# A fitted model's guesses for possibly hypothetical materials

With ML-DFT (r2SCAN), we obtain for ZrCuSi2Ni2Ge2 [R-3m] a predicted band gap of 0.00 eV.
With ML-r2SCAN+rVV10, we obtain for K₂PdBr₂Cl₂ [Cmmm] a hole mass of 3.7 m_e.
With ML-r2SCAN+rVV10, we obtain for amorphous germanium-arsenic-antimony-tellurium (20 at.% Ge, 35 at.% As, 21 at.% Sb and 24 at.% Te) (remark: a learned potential made the glass) a Young's modulus of 30.4 GPa.
Calculations on the (100) surface of NaNbAs2O6 [Pa-3] with ML-r2SCAN+U yield an ionization potential of 6.36 eV.